Machine-learning estimates, not calculations

formula; theory; remark; work of separation (WoS) [J/m^2]
FeCo (110) [Pm-3m]/YCuS2 (101) [Pnma] junction; ML-r2SCAN+rVV10; this method failed a lab check: work of separation; 1.85